Calculated results with some random noise added

With approximate hybrid DFT (HSE06), we obtain for F on O's site next to a vacancy of Hf in HfO2 (space group Pca21) (remark: F_O–v_Hf(-5) may not be converged; F_O–v_Hf can rearrange into a lower defect; v_Hf(-4) may not be converged; v_Hf can rearrange into a lower defect) a pairing energy (Fermi level at the conduction band minimum, isolated defects minus complex) of 1.14 eV.

Calculations on a defect pair of C-site N and a C vacancy in 4H-SiC with approximate hybrid DFT (HSE06) yield a pairing energy (Fermi level at the conduction band minimum, isolated defects minus complex) of 1.8 eV.